Surrogate-model predictions

Calculations on the nickel monoaluminide (110) (Pm-3m)/hafnium dihydride (112) (I4/mmm) interface with ML-estimated r2SCAN+rVV10 yield an interfacial work of separation of 2.5 J m⁻². Calculations on Fm-3m Pd(111) on Pm-3m AuZn(100) with ML-estimated r2SCAN+rVV10 yield an interfacial work of separation of 3.7 J m⁻². With ML-estimated r2SCAN+rVV10, we obtain for the Nb5Ge3(110) (I4/mcm)/YPd3(111) (Pm-3m) interface an interfacial work of separation of 3.3 J m⁻². Calculations on the YCu5(11-21) (P6/mmm)/Nb2AlC(0001) (P63/mmc) interface with ML-estimated r2SCAN+rVV10 yield an interfacial work of separation of 3.9 J m⁻². Calculations on the Ti-ended Ti2GaC(0001)/gold(111) interface with ML-estimated r2SCAN+rVV10 (remark: this method has passed no lab check, and failed one on pairs that react) yield an interfacial work of separation of 4.2 J m⁻². With ML-estimated r2SCAN+rVV10, we obtain for P42/mnm RuO2(101) on Pnma MgB4(001) (remark: this method failed a lab check: work of separation) an interfacial work of separation of 3.8 J m⁻². With ML-estimated r2SCAN+rVV10, we obtain for the PtTe(0001) (R-3m)/copper monotelluride (001) (Pmmn) interface an interfacial work of separation of 0.3 J m⁻². With ML-estimated r2SCAN+rVV10, we obtain for the ThNi2(10-10) (P6/mmm)/niobium monoboride (111) (Cmcm) interface an interfacial work of separation of 5 J m⁻². With ML-estimated r2SCAN+rVV10, we obtain for the tricalcium tungstate (010) (P21/c)/copper(I) bromide (110) (F-43m) interface an interfacial work of separation of 0.9 J m⁻². Calculations on the TiW(100) (Fd-3m) [bcc (100)]/Ba4As2O(001) (I4/mmm) interface with ML-estimated r2SCAN+rVV10 (remark: this method failed a lab check: work of separation) yield an interfacial work of separation of 1.4 J m⁻². With ML-estimated r2SCAN+rVV10, we obtain for Fm-3m TiC(100) on I-43d Y2C3(100) an interfacial work of separation of 1.8 J m⁻². Calculations on the cesium fluoride (100) (Fm-3m)/Ca4As2O(101) (I4/mmm) interface with ML-estimated r2SCAN+rVV10 yield an interfacial work of separation of 0.8 J m⁻². With ML-estimated r2SCAN+rVV10, we obtain for the potassium(100) (Im-3m)/germanium monosulfide (001) (Pnma) interface (remark: this method failed a lab check: work of separation) an interfacial work of separation of 0.8 J m⁻². Calculations on the niobium diarsenide (20-1) (C2/m)/RbO(011) (Immm) interface with ML-estimated r2SCAN+rVV10 (remark: this method failed a lab check: work of separation) yield an interfacial work of separation of 0.6 J m⁻². With ML-estimated r2SCAN+rVV10, we obtain for P-62m SrP(10-10) on Fd-3m Ge(100) an interfacial work of separation of 1.6 J m⁻². Calculations on the FeCo(110) (Pm-3m)/hafnium nitride (100) (Fm-3m) interface with ML-estimated r2SCAN+rVV10 yield an interfacial work of separation of 3.1 J m⁻². With ML-estimated r2SCAN+rVV10, we obtain for P21/c MoO2(010) on P63/mmc AuSn(0001) an interfacial work of separation of 0.8 J m⁻². With ML-estimated r2SCAN+rVV10, we obtain for P4/mmm TiAl(001) on Im-3m V(110) an interfacial work of separation of 4.7 J m⁻². Calculations on the beryllium oxide (11-20) (P63mc)/SrCaSi(001) (Pnma) interface with ML-estimated r2SCAN+rVV10 yield an interfacial work of separation of 0.6 J m⁻². With ML-estimated r2SCAN+rVV10, we obtain for the zinc tin antimonide (110) (I-42d)/ScAuSn(110) (F-43m) interface an interfacial work of separation of 2 J m⁻². Calculations on Pmmn CuTe(001) on P-62m TaN(10-10) with ML-estimated r2SCAN+rVV10 yield an interfacial work of separation of 1.7 J m⁻². With ML-estimated r2SCAN+rVV10, we obtain for Fm-3m NdS(100) on Pm-3m NbO(100) an interfacial work of separation of 2.4 J m⁻². Calculations on the BaPd(010) (Cmcm)/phosphorus(010) (Cmce) interface with ML-estimated r2SCAN+rVV10 (remark: this method failed a lab check: work of separation) yield an interfacial work of separation of 1.1 J m⁻². With ML-estimated r2SCAN+rVV10, we obtain for the niobium gallium carbide (0001) (P63/mmc)/YPt2(111) (Fd-3m) interface an interfacial work of separation of 4.9 J m⁻².